Provenance: each value below was estimated by a machine-learned model emulating the named method, and none was calculated or measured. Some random noise has been added.

Entry for Al at a site normally held by Si at the plane of contact between a-ErLaO3 and Si (100) (remark: an idealized interface; a learned potential made the glass): ML-r²SCAN interfacial segregation energy = -0.40 eV.
The ML-r²SCAN interface segregation energy for B at an interstitial site where Gd5Si3 meets Si (111) (remark: an idealized interface) is -4.3 eV.
In ML-r²SCAN, the dopant segregation energy (best interface site relative to the semiconductor interior, negative if the interface is preferred) associated with substitutional S at the Pd (fcc)/Si (111) interface (remark: an idealized interface) is -1.42 eV.
According to ML-r²SCAN, the bulk-to-interface transfer energy (dopant energy at the best interface site minus that in the semiconductor) for Li at an interstitial site at the boundary between SiGe (100) and a film of a-Hf0.7Al0.3O1.59N0.18 (remark: an idealized interface; a learned potential made the glass) equals about -1.7 eV.
Turning to one Ti atom in an interstitial position placed at the Ta2Si-on-Si (100) interface (remark: an idealized interface), the ML-r²SCAN interfacial segregation energy amounts to -1.81 eV.
For the Cl interstitial sitting between the BaSi (relaxed from COD 2311051) film and the Ge (111) surface (remark: an idealized interface), the ML-r²SCAN energy of segregation (dopant at the optimal interface site minus dopant in the semiconductor) is about -4.70 eV.
The value we adopt for the ML-r²SCAN solute segregation energy (energy with the dopant at its preferred interface site less that with it in the semiconductor) of the Pt (fcc)/Ge (111) interface with the Ni interstitial (remark: an idealized interface) is -1.48 eV.
For the S_i defect at the Si (100) face beneath a layer of a-SiO1.22N0.52 (remark: an idealized interface; a learned potential made the glass), we find the ML-r²SCAN interfacial segregation energy to be -2.2 eV.
What does ML-r²SCAN give for the minimum segregation energy (interface minus semiconductor interior, at the most favourable site) of an extra Ni atom between lattice sites at the NiSi/Ge (110) interface (remark: an idealized interface)? about -1.29 eV.
The predicted segregation energy (best interface site versus semiconductor bulk, negative values favour pile-up) for the Ti_i defect at the Ge (111) face beneath a layer of Zr3Si2 (remark: an idealized interface), using ML-r²SCAN, is about -2.6 eV.
The solute segregation energy (energy with the dopant at its preferred interface site less that with it in the semiconductor) for an interface between Pb and Si (110) containing a substitutional Ge atom (remark: an idealized interface), according to ML-r²SCAN, is about 0.0 eV.
Note on the YB12/Si (110) heterointerface hosting Ge on the Si sublattice (remark: an idealized interface): segregation energy (negative when the best interface site is more stable than a site inside the semiconductor) with ML-r²SCAN is 0.1 eV.
According to ML-r²SCAN, the segregation energy (best interface site versus semiconductor bulk, negative values favour pile-up) for the Co interstitial at the ScIr2 (relaxed from COD 2310175)/SiGe (110) interface (remark: an idealized interface) equals -1.7 eV.
